formula; symmetry; system; method; IP [eV]
MgZn2S3; Imm2; (100) surface, from the bulk band edges; ML-r²SCAN; 6.48
Sb3AsTe6; R3m; (10-14) surface, from the bulk band edges; ML-r²SCAN; 4.69
monoclinic ordered Mg0.8Cd0.2Te; Pc; (010) slab, from the bulk band edges; ML-HSE; 6.25
Lu2ScTaCo2O11; P1; (01-1) surface, from the bulk band edges; ML-r²SCAN; 6.59
tetragonal ordered Ge0.25Si0.75; P-4m2; (100) slab, from the bulk band edges; ML-r²SCAN; 5.18
AgFeSe2; P-42m; (001) surface, from the bulk band edges; ML-r²SCAN; 5.30
tetragonal SnLu2O4; I4/m; (001) slab, from the bulk band edges; ML-HSE; 5.15
tetragonal HgIn3Rb5H16; I4mm; (001) slab, from the bulk band edges; ML-HSE; 5.19
tetragonal ZnSnN2 (zinc tin nitride); P-4m2; (112) slab, from the bulk band edges; ML-r²SCAN; 5.61
K2AuAsS4; P21/m; (010) surface, from the bulk band edges; ML-HSE; 5.23
triclinic ordered Mg0.5Zn0.5InGaSe4; P-1; (112) slab, from the bulk band edges; ML-HSE; 6.58
tetragonal Ti2Pb3O5F4; I4/mmm; (101) slab, from the bulk band edges; ML-HSE; 6.16
Bi2S3; C2/m; (30-1) surface, from the bulk band edges; ML-r²SCAN+rVV10; 5.77
orthorhombic PbAl2O5; Pnnm; (110) slab, from the bulk band edges; ML-HSE; 9.02
orthorhombic ZnSrTe2; Pnma; (121) slab, from the bulk band edges; ML-HSE; 5.08
AgMgNiBr6; C2/c; (100) surface, from the bulk band edges; ML-HSE; 7.38
monoclinic Ra3Si4P6; P21/m; (12-1) slab, from the bulk band edges; ML-HSE; 3.70
tetragonal Al2GeS; I-42d; (101) slab, from the bulk band edges; ML-HSE; 5.34
orthorhombic VNa3OSe3; Cmc21; (100) slab, from the bulk band edges; ML-HSE; 5.68
orthorhombic LiYBaSe2S; Cmcm; (001) slab, from the bulk band edges; ML-r²SCAN+rVV10; 4.86
tetragonal Cu3Cd2Al3Mg4Te12; I-42m; (101) slab, from the bulk band edges; ML-r²SCAN; 5.22
orthorhombic GaYCd2Te5; Cmc21; (100) slab, from the bulk band edges; ML-HSE; 5.45
monoclinic NiCaP2O7; P21/c; (10-1) slab, from the bulk band edges; ML-HSE; 8.13
triclinic KCa2HP2O8; P-1; (001) slab, from the bulk band edges; ML-r²SCAN; 6.42